Formula  Symmetry  Method  Valence-band separation Ev1 − Ev2 within the VBM spin channel [eV]
HfNiBr₃Cl₃  C2/c  ML-r²SCAN+U+rVV10  0.007
NaBa3IrO6  R-3c  ML-DFT-r2SCAN  0.005
Ba₃Cu₃Cl₂F₁₀  Fmm2  ML-r²SCAN+U  0.007
NiIn₂O₅  P4₂/mbc  ML-DFT-r2SCAN  0.005